According to ML-r2SCAN, the Yb_S–S_Yb double antisite in cubic YbHo2S5 in Pa-3, cubic (charge: 0) has an energy cost of swapping two nearby atoms of 4.1 eV.

At the ML-HSE06 level, monoclinic SmTiTe3Br in C2/m, monoclinic (remark: without LO-TO splitting) shows a highest-frequency Γ mode without LO–TO splitting of 248 cm-1.

At the ML-r2SCAN level, the (001) orthorhombic Sc3NiIr surface in Pmmn, orthorhombic shows a work function Φ of 3.0 eV.

According to ML-r2SCAN+U, orthorhombic Ga2ReO6 in Pbcn, orthorhombic has a bulk modulus B of 218 GPa.

According to ML-r2SCAN+rVV10, triclinic C11H12F6 in P-1, triclinic has a shear modulus G of 5 GPa.

According to ML-r2SCAN+rVV10 with HSE06 band edges, vanadium(110) on top of yttrium orthoaluminate (100) has an electron injection barrier of 2.5 eV.

At the ML-BEEF-vdW, on RPBE's structures level, the (01-11) surface of CaTi2 in P-3m1 shows a ΔE_ads of H* (DFT, BEEF-vdW) of -0.9 eV.

At the ML-r2SCAN+U level, monoclinic CaHfRuO5 in P2_1/c, monoclinic shows a predicted bandgap energy of 0.6 eV.

At the ML-r2SCAN+rVV10 level, the (311) orthorhombic Cs2HfS3 surface in Cmcm, orthorhombic shows a surface energy per unit area of 0.4 J/m2.

At the ML-PBEsol + SOC level, hexagonal Hf4CN3 in P6_3/mmc, hexagonal shows a ρ(300 K) of 23 uOhm cm.

At the ML-r2SCAN level, a dilute O impurity in Rh shows a heat of solution ΔH_sol from the pure element of 0.9 eV.

At the ML-r2SCAN with HSE06 band edges level, B vacancy in Ag2B2TeS3 in C2 (remark: further charges may be stable) shows an acceptor ionization energy (0/-) of 0.6 eV.

At the ML-r2SCAN+rVV10 level, monoclinic Sn2TeSe3 in Pm, monoclinic (temperature: 300 K) shows a lattice thermal conductivity κ_l in the absence of isotopic disorder of 4 W/(m·K).

According to ML-r2SCAN, tetragonal HfSnMoO6 in P4_2nm, tetragonal has a predicted bandgap energy of 0.5 eV.

According to ML-r2SCAN+rVV10, amorphous Sn–Si–Te (32 at.% Sn, 12 at.% Si and 56 at.% Te) (remark: a learned potential made the glass) has an elastic modulus of 22 GPa.

At the ML-r2SCAN+rVV10 with HSE06 band edges level, the P-3m1 lanthanum oxide (0001)/P6_3/mmc lithium phosphide (10-11) heterojunction shows a valence band offset ΔE_v (positive if lower in Li3P) of -2.6 eV.